Machine-learning estimates, not calculations

ML-r2SCAN+rVV10 run on Pnma Ni2Si(001) on Fm-3m AgBr(110) (remark: this method failed a lab check: work of separation) finished: W_sep = 1.4 J m⁻²